# Estimates from a network trained on simulations for materials that may not exist

We ran ML-HSE06 on Bi2Ge2O7 (Fd-3m) (remark: without LO-TO splitting) and found that its highest phonon wavenumber at q = 0 (without LO–TO splitting) is 747 cm-1. We ran ML-r2SCAN+rVV10 on TeS₂ (#5) (remark: without LO-TO splitting) and found that its highest phonon wavenumber at q = 0 (without LO–TO splitting) is 393 cm-1. When Ca₂LaGa₃HfSi₂O₁₄ (#5) is calculated with ML-HSE06 (remark: without LO-TO splitting), the highest phonon wavenumber at q = 0 (without LO–TO splitting) is 1000 cm-1. When Tl₂MnSnS₄ (#121) is calculated with ML-r2SCAN (remark: without LO-TO splitting), the highest phonon wavenumber at q = 0 (without LO–TO splitting) is 340 cm-1.